These calculated values have been blurred a little, so none is exact

formula  symmetry  system  method  remark  result
HfZrO4  Pc  single C atom replacing O and the O monovacancy side by side, an ordered alloy  approximate HSE06  the host may rearrange around C_O–v_O(+6); C_O–v_O(+6) may not be converged  transition level above valence band (+6/+3) 2.37 eV
α-Al2O3  -  interstitial O next to interstitial O  approximate HSE06  -  binding energy (positive if they attract) (O_i(-2) + O_i(0) → O_i–O_i(-2)) 1.2 eV
wurtzite GaN  -  one Zn atom in place of a host Ga atom adjacent to As substituting for N  approximate HSE06  As_N–Zn_Ga can rearrange into a lower defect  transition level below conduction band (0/-1) 1.81 eV
4H-SiC  -  Mg on Si's site next to a vacancy of Si  approximate HSE06  Mg_Si–v_Si(0) can rearrange into a lower defect; Mg_Si–v_Si can rearrange into a lower defect; v_Si can rearrange into a lower defect  charge-neutral pair binding energy 1.54 eV
polar orthorhombic HfO2  Pca21  nearest-neighbor pair of interstitial O and a Zr atom occupying a Hf site  approximate HSE06  -  transition level below conduction band (0/-2) 3.57 eV
silicon  -  Sb substituting for Si beside Au on the Si site  approximate HSE06  -  binding energy (positive if they attract) (between neutral defects) 1.06 eV